Rough figures, taken from calculations and perturbed at random

TiO2 (space group P42/mnm), W migration by the vacancy mechanism, rutile, on Ti's site, paired with a vacancy of Ti, charge -2 | approximate HSE06 | diffusion barrier (along [0 0 1]): 2.25 eV
tetragonal SrTiO3, Cu_int(+1) | approximate HSE06 | migration barrier (in all three dimensions): 1.4 eV
YOF (space group R-3m), interstitial Zn diffusion, rhombohedral, charge 0 | approximate r2SCAN | energy barrier for diffusion (excluding formation) (within the (0 0 1) plane): 0.89 eV
Sc2O3, vacancy-mediated Ge_Sc (V_Sc partner) carrying total charge -2, bixbyite | approximate r2SCAN | diffusion barrier (in all three dimensions): 2.5 eV
ZrO2, H in interstitial configuration with charge +1, monoclinic | approximate r2SCAN | long-range migration barrier (within the (1 0 0) plane): 0.59 eV
ZnSe (space group F-43m), interstitial Cl atom in charge state +1, zinc-blende | approximate r2SCAN | migration barrier (in all three dimensions): 0.87 eV